Values estimated by a neural network.

ML-r2SCAN run on HfSnSe4 in P4122, 300 K finished: heat-carrier mean free path (median) = 59 nm
ML-r²SCAN+rVV10 run on Fr2S5 in P212121, 300 K finished: heat-carrier mean free path (median) = 10.0 nm
ML-r²SCAN+rVV10 run on In3SbS3 in Cm, 300 K finished: heat-carrier mean free path (median) = 18.2 nm
ML-r²SCAN+rVV10 run on In7AlP8 in I4/mmm, at 300 K finished: heat-carrier mean free path (median) = 95 nm
ML-r2SCAN run on SbF3 in Pnma, 300 K finished: heat-carrier mean free path (median) = 2.70 nm
ML-r2SCAN run on Al2Pd3Pb2Se4O20 in P21/m, at 300 K finished: heat-carrier mean free path (median) = 13.1 nm
ML-r2SCAN run on K4P2O7 in P63/mmc, 300 K finished: heat-carrier mean free path (median) = 4.1 nm
ML-r2SCAN run on TmCuSe2 in Pnma, 300 K finished: heat-carrier mean free path (median) = 34.1 nm
ML-r²SCAN+rVV10 run on Ag3VTe4 in P-43m, 300 K finished: heat-carrier mean free path (median) = 57 nm
ML-r2SCAN run on LiBa2NpO6 in C2/m, 300 K finished: heat-carrier mean free path (median) = 4.1 nm
ML-r2SCAN run on Be5Te3Se2 in I-4m2, 300 K finished: heat-carrier mean free path (median) = 149 nm
ML-r²SCAN+U run on GdMnSbO6 in P-31c, at 300 K finished: heat-carrier mean free path (median) = 50 nm
ML-r²SCAN+rVV10 run on SrYHS2Se in Pc, 300 K finished: heat-carrier mean free path (median) = 15.9 nm
ML-r²SCAN+rVV10 run on AgInTeSe in I212121, 300 K finished: heat-carrier mean free path (median) = 10.2 nm
ML-r²SCAN+U run on Ag2CuTiO4 in P2/m, 300 K finished: heat-carrier mean free path (median) = 10.0 nm
ML-r2SCAN run on Sm5Y3O12 in I212121, 300 K finished: heat-carrier mean free path (median) = 138 nm
ML-r2SCAN run on Ba2CaWO6 in I4/m, 300 K finished: heat-carrier mean free path (median) = 1.54 nm
ML-r2SCAN run on AcLa2Ti3Al3O15 in P-1, 300 K finished: heat-carrier mean free path (median) = 21.1 nm
ML-r2SCAN run on CsKNaBP2 in P4/nmm, 300 K finished: heat-carrier mean free path (median) = 11.3 nm
ML-r2SCAN run on LaMgGaTe4 in I-4, 300 K finished: heat-carrier mean free path (median) = 18.2 nm
ML-r²SCAN+U+rVV10 run on TiOBr in Pmmn, 300 K finished: heat-carrier mean free path (median) = 22.1 nm
ML-r²SCAN+rVV10 run on CsTlSe in P4/nmm, 300 K finished: heat-carrier mean free path (median) = 5.8 nm
ML-r2SCAN run on Rb3SbOS3 in Cmc21, 300 K finished: heat-carrier mean free path (median) = 9.3 nm
ML-r2SCAN run on MgPtTeO6 in P42nm, at 300 K finished: heat-carrier mean free path (median) = 108 nm